A fitted model's guesses for real and hypothetical materials:

Compound & Functional & Remark & Work of separation [J/m²] \\
\hline
Cmc21 K2Se3(010) on 4H SiC(11-20) & ML-r2SCAN+rVV10 & this method failed a lab check & 1.00 \\
P3121 Se(10-10) on F-43m HoAuSn(100) & ML-r2SCAN+rVV10 & this method failed a lab check & 1.56 \\